Neural-network predictions for known or invented materials.

Q: What does ML-r2SCAN meta-GGA give for Ta6Nb3Al3Zn4Ga8 (P1)?
A: The Re(ε) at 633 nm is 6.3.